Surrogate-model predictions

The Lu_Hf substitutional defect paired with an extra N atom between lattice sites at nearest-neighbour distance in monoclinic HfO2 was studied in ML-predicted HSE06 (remark: shallow levels aren't counted), where its +1/0 level, VBM-referenced equals 2.24 eV. Substitutional Sc on the Zr sublattice paired with W at a Zr site in monoclinic ZrO2 in P21/c was studied in estimated HSE06 (remark: shallow levels aren't counted), where its thermodynamic 0/-1 level above the valence band equals 3.74 eV.